Calculated results with some random noise added

diamond-cubic germanium (space group Fd3̄m, no. 227), interstitial vanadium diffusion, q=+1, unpaired electrons: 4 by approximate r²SCAN -> barrier to long-range migration in three dimensions 0.73 eV
MgO (space group Fm-3m), B atom at an interstitial site in charge state +3, rock-salt by approximate r2SCAN -> long-range migration barrier (in all three dimensions) 2.79 eV
In2O3, C_O + V_O complex, q = 0, bixbyite by approximate HSE06 (remark: r2SCAN's barrier changed by -0.36 eV from the smaller supercell to the larger, so it may not be converged in the cell's size) -> migration enthalpy (at least along [1 1 1]) 1.9 eV
Mo, C interstitial, bcc by approximate r2SCAN -> migration enthalpy (in all three dimensions) 1.12 eV